Estimates for ideal, clean interfaces

Within ML-r²SCAN+rVV10, cubic LaNi2(100) on top of trigonal GeO2(01-11) (remark: this method failed a lab check: work of separation) is found to have a work of separation of 3.56 J/m².
Fm-3m Ni(110) on P63/mmc SrCuAs(10-12) was studied in ML-r²SCAN+rVV10 (remark: this method failed a lab check: work of separation), where its work of separation equals 2.32 J/m².
Within ML-r²SCAN+rVV10, Pt(111) on a Mo-terminated MoB2(0001) substrate (remark: this method has passed no lab check, and failed one on pairs that react) is found to have a work of separation of 4.96 J/m².
Within ML-r²SCAN+rVV10, antifluorite Ir2P(110) on top of tetragonal FePt(001) is found to have a work of separation of 4.82 J/m².
R-3c Ga2O3(01-12) on Pnma LaAsTe(001) was studied in ML-r²SCAN+rVV10, where its work of separation equals 1.14 J/m².
Fd-3m LiGa(111) on Pm-3m HoMg(100) was studied in ML-r²SCAN+rVV10, where its work of separation equals 1.71 J/m².
Within ML-r²SCAN+rVV10, Cu3Au-type PaIr3(111) on top of rhombohedral Sb2Te3(0001) (remark: this method failed a lab check: work of separation) is found to have a work of separation of 1.76 J/m².
Within ML-r²SCAN+rVV10, trigonal Sc2C(0001) on top of cubic LaSn3(111) is found to have a work of separation of 2.51 J/m².
tetragonal PbTiO3(210) on top of rhombohedral RbTmS2(10-14) was studied in ML-r²SCAN+rVV10, where its work of separation equals 1.33 J/m².
Within ML-r²SCAN+rVV10, hexagonal TaB2(10-11) on top of cubic ScPt3(111) is found to have a work of separation of 3.46 J/m².
cubic DyH2(110) on top of cubic Rb2SnCl6(110) was studied in ML-r²SCAN+rVV10 (remark: this method failed a lab check: work of separation), where its work of separation equals 1.11 J/m².
Within ML-r²SCAN+rVV10, orthorhombic Cr3C2(001) on top of hexagonal Li3P(10-10) (remark: this method failed a lab check: work of separation) is found to have a work of separation of 1.54 J/m².
fcc Co(111) on top of rock-salt NaI(100) was studied in ML-r²SCAN+rVV10 (remark: this method failed a lab check: work of separation), where its work of separation equals 0.63 J/m².
Within ML-r²SCAN+rVV10, cubic CoAl(110) on top of rhombohedral BiFeO3(11-20) (remark: this method failed a lab check: work of separation) is found to have a work of separation of 2.55 J/m².
Within ML-r²SCAN+rVV10, AuCu3-type TmIn3(110) on top of cubic KMgF3(110) (remark: this method failed a lab check: work of separation) is found to have a work of separation of 0.89 J/m².
Within ML-r²SCAN+rVV10, TaN(10-10) (P-6m2) on top of rhombohedral As(0001) is found to have a work of separation of 0.46 J/m².
Within ML-r²SCAN+rVV10, Immm V3B4(001) on Fm-3m TiN(100) is found to have a work of separation of 5.89 J/m².
rock-salt InTe(111) on top of hexagonal NbSi2(0001) was studied in ML-r²SCAN+rVV10, where its work of separation equals 1.56 J/m².
Within ML-r²SCAN+rVV10, rhombohedral As(0001) on top of hexagonal MoSe2(0001) (remark: this method failed a lab check: work of separation) is found to have a work of separation of 0.32 J/m².
Within ML-r²SCAN+rVV10, fcc Al(100) on top of cubic KTaO3(100) (remark: this method failed a lab check: work of separation) is found to have a work of separation of 0.63 J/m².
Within ML-r²SCAN+rVV10, Al(001) on an Y2O3(110) substrate (remark: this method failed a lab check: a work of adhesion's change between two substrates) is found to have a work of separation of 1.27 J/m².
Within ML-r²SCAN+rVV10, orthorhombic YGe(111) on top of WC-type MoP(10-10) is found to have a work of separation of 2.13 J/m².
Within ML-r²SCAN+rVV10, CuZn(110) on a NaTaO3(010) substrate (remark: this method failed a lab check: a work of adhesion's change between two substrates) is found to have a work of separation of 0.62 J/m².
P6/mmm YCo5(0001) on Fm-3m GeTe(110) was studied in ML-r²SCAN+rVV10 (remark: this method failed a lab check: work of separation), where its work of separation equals 2.31 J/m².
tetragonal CuAu(110) on top of cubic GeTe(100) was studied in ML-r²SCAN+rVV10 (remark: this method failed a lab check: work of separation), where its work of separation equals 1.43 J/m².
Within ML-r²SCAN+rVV10, Pt(001) on CdF2(110) (fluorite structure) (remark: this method failed a lab check: a work of adhesion's change between two substrates) is found to have a work of separation of 1.07 J/m².
Within ML-r²SCAN+rVV10, rhombohedral Ti5Al2C3(0001) on top of orthorhombic ScGe(001) is found to have a work of separation of 3.02 J/m².
rhombohedral KLaO2(0001) on top of CaFe2O4-type SrIn2O4(100) was studied in ML-r²SCAN+rVV10, where its work of separation equals 1.16 J/m².
Within ML-r²SCAN+rVV10, InSe(0001) (P-6m2) on top of cubic Rb2PtCl6(100) is found to have a work of separation of 0.14 J/m².
Within ML-r²SCAN+rVV10, C2/m Ti8Se3(20-1) on I41/amd Sn(100) is found to have a work of separation of 3.15 J/m².
tetragonal Pd4S(110) on top of B2 TiRe(110) was studied in ML-r²SCAN+rVV10, where its work of separation equals 4.87 J/m².
Sr(001) on a Ti-terminated PbTiO3(100) substrate was studied in ML-r²SCAN+rVV10 (remark: this method failed a lab check: a work of adhesion's change between two substrates), where its work of separation equals 1.99 J/m².